Every entry in this file is a machine-learned estimate of what the listed functional would return, not a calculated or measured result. Some random noise has been added.

Within ML-hybrid DFT (HSE06), the pair stabilization energy (energy saved by combining two neutral defects into a neutral complex) for an added Au atom on top of the layer paired with one W atom adsorbed on the sheet at nearest-neighbour distance in ML molybdenum disulfide comes to 1.0 eV.
In this work, the association energy for neutral defects (positive if bound) for the Al_Sn–Nb_Sn pair in rutile SnO2 at the ML-hybrid DFT (HSE06) level is 2.7 eV.
The ML-hybrid DFT (HSE06) value of the Eb (neutral defects, positive if bound) for interstitial Au next to interstitial Pd in monoclinic ZrO2 (P21/c) is about 2.4 eV.
We consider a defect pair of a magnesium dopant on a cerium site and niobium at an interstitial site in ceria (CeO2), for which the ML-hybrid DFT (HSE06) E_bind (neutral defects, energy cost of separating the pair) is about 4.1 eV.
With ML-hybrid DFT (HSE06), the binding energy (energy released when two neutral defects form a neutral pair) for the nearest-neighbour configuration of a single Mo adatom and Ca occupying one Te site in ML molybdenum ditelluride is about 0.72 eV.
For the Co–Ba complex (Co_i–Ba_Hf) in o-HfO2 (No. 29), the pair binding energy (positive if bound) for neutral pair from neutral constituents at the ML-hybrid DFT (HSE06) level of theory is 5.76 eV.
The pair binding energy (positive = bound) for neutral defects that ML-hybrid DFT (HSE06) assigns to a gold–antimony defect pair (Au_i–Sb_O) in rutile (titania) is 0.4 eV.
In the ML-hybrid DFT (HSE06) description of a vacancy of B next to Cu on B's site in h-BN (P63/mmc), the binding energy of the complex for neutral pair from neutral constituents (> 0 is attractive) is about 3.71 eV.
When Co_i–Y_Sn in tetragonal SnO is treated with ML-hybrid DFT (HSE06), the complex binding energy (positive = bound) for neutral defects is -0.01 eV.
The ML-hybrid DFT (HSE06) binding energy of the complex (neutral defects, > 0 is attractive) for S on C's site next to interstitial Li in 4H-SiC (P63mc) is about 0.76 eV.
For the vacancy-beryllium pair (V_B–Be_B) in cubic boron arsenide (F-43m), the E_bind for neutral defects (positive means attraction) at the ML-hybrid DFT (HSE06) level of theory is 0.96 eV.
